Values estimated by a neural network (not calculations)

formula & symmetry & method & result \\
\hline
Bi₄BaAs₄S & P1̄ & ML-r2SCAN, quasi-harmonic to first order & r2SCAN-calculated average linear thermal expansivity at T = 300 K 14.8 ppm/K \\
VCr3Ge8 & P-1 & ML-r2SCAN meta-GGA & direction-averaged coefficient of linear thermal expansion (CLTE) at 300 K 15.0 ppm/K \\
PdRb₄SeF₁₂ & I4₁/amd & ML-r2SCAN, quasi-harmonic to first order & r2SCAN-calculated average linear thermal expansivity at T = 300 K 31.5 ppm/K \\
Ni₄S & P4̄2₁c & ML-r2SCAN meta-GGA & direction-averaged coefficient of linear thermal expansion (CLTE) at 300 K 13.9 ppm/K \\
iron monoboride (FeB) & I4₁/amd & ML-r2SCAN, quasi-harmonic to first order & r2SCAN-calculated average linear thermal expansivity at T = 300 K 7.4 ppm/K \\
Rb₃OI & P3̄c1 & ML-r2SCAN, quasi-harmonic to first order & r2SCAN-calculated average linear thermal expansivity at T = 300 K 31.6 ppm/K \\
Hf₁₂LuY₂N₁₂ & Amm2 & ML-r2SCAN, quasi-harmonic to first order & r2SCAN-calculated average linear thermal expansivity at T = 300 K 6.3 ppm/K \\
Sr5AgGe6Pt13 & P4/nmm & ML-r2SCAN meta-GGA & direction-averaged coefficient of linear thermal expansion (CLTE) at 300 K 13.0 ppm/K \\
Mo₂Ta₂ScN₃ & P2₁/m & ML-r2SCAN meta-GGA & direction-averaged coefficient of linear thermal expansion (CLTE) at 300 K 5.6 ppm/K \\
Al₃Zr₂C₄ & P6₃/mmc & ML-r2SCAN, quasi-harmonic to first order & r2SCAN-calculated average linear thermal expansivity at T = 300 K 6.0 ppm/K \\
LaAlBr6 & C2/c & ML-r2SCAN, quasi-harmonic to first order & r2SCAN-calculated average linear thermal expansivity at T = 300 K 25.4 ppm/K \\
Pd₂Ni₂Ga₄In₄La & P3m1 & ML-r2SCAN, quasi-harmonic to first order & r2SCAN-calculated average linear thermal expansivity at T = 300 K 14.9 ppm/K \\
Tl2GeF6 & Fm-3m & ML-r2SCAN, quasi-harmonic to first order & r2SCAN-calculated average linear thermal expansivity at T = 300 K 30.1 ppm/K \\
silver gallium disulfide (AgGaS₂) & I4̄2d & ML-r2SCAN meta-GGA & direction-averaged coefficient of linear thermal expansion (CLTE) at 300 K 7.0 ppm/K \\
UY₂Li₃Se₆ & C2/m & ML-r2SCAN+rVV10, quasi-harmonic to first order & r2SCAN-calculated average linear thermal expansivity at T = 300 K 19.3 ppm/K \\
Fe₅N₃ & I4/mcm & ML-r2SCAN meta-GGA & direction-averaged coefficient of linear thermal expansion (CLTE) at 300 K 10.6 ppm/K \\
Al₃B₄W₂C & Cmm2 & ML-r2SCAN meta-GGA & direction-averaged coefficient of linear thermal expansion (CLTE) at 300 K 6.1 ppm/K \\
GaAg₅Y₆ & Cmmm & ML-r2SCAN meta-GGA & direction-averaged coefficient of linear thermal expansion (CLTE) at 300 K 13.4 ppm/K \\
Co₇FeGa₇Mn & Fm3̄m & ML-r2SCAN meta-GGA & direction-averaged coefficient of linear thermal expansion (CLTE) at 300 K 13.0 ppm/K \\
TaCsTeO₆ & P4₁22 & ML-r2SCAN, quasi-harmonic to first order & r2SCAN-calculated average linear thermal expansivity at T = 300 K 5.6 ppm/K \\
CoPdB₂ & Pmn2₁ & ML-r2SCAN, quasi-harmonic to first order & r2SCAN-calculated average linear thermal expansivity at T = 300 K 8.8 ppm/K \\
Ir₂ZrHfSb₂ & Pm & ML-r2SCAN, quasi-harmonic to first order & r2SCAN-calculated average linear thermal expansivity at T = 300 K 6.9 ppm/K \\
Pr₂Y₆B₂₀Ru₈Rh₁₅ & P4mm & ML-r2SCAN meta-GGA & direction-averaged coefficient of linear thermal expansion (CLTE) at 300 K 7.0 ppm/K \\
MoSr₂O₅ & Pna2₁ & ML-r2SCAN meta-GGA & direction-averaged coefficient of linear thermal expansion (CLTE) at 300 K 13.1 ppm/K \\
MoCa₃O₅ & P1 & ML-r2SCAN meta-GGA & direction-averaged coefficient of linear thermal expansion (CLTE) at 300 K 9.2 ppm/K \\
Ni₂Cu₇Ga₂V₇ & Cmme & ML-r2SCAN, quasi-harmonic to first order & r2SCAN-calculated average linear thermal expansivity at T = 300 K 12.2 ppm/K \\
Zn₄YCa₃ & Amm2 & ML-r2SCAN, quasi-harmonic to first order & r2SCAN-calculated average linear thermal expansivity at T = 300 K 17.9 ppm/K \\
TiLa₃N₄ & Pm3̄m & ML-r2SCAN meta-GGA & direction-averaged coefficient of linear thermal expansion (CLTE) at 300 K 11.6 ppm/K \\
Cu24Ge7Te & Imm2 & ML-r2SCAN, quasi-harmonic to first order & r2SCAN-calculated average linear thermal expansivity at T = 300 K 18.4 ppm/K \\
Pt₄Sc₈B & Fd3̄m & ML-r2SCAN meta-GGA & direction-averaged coefficient of linear thermal expansion (CLTE) at 300 K 9.6 ppm/K \\
RuSnSi & P6̄2m & ML-r2SCAN meta-GGA & direction-averaged coefficient of linear thermal expansion (CLTE) at 300 K 10.2 ppm/K \\
Zr₄SeO & Cm & ML-r2SCAN, quasi-harmonic to first order & r2SCAN-calculated average linear thermal expansivity at T = 300 K 8.2 ppm/K \\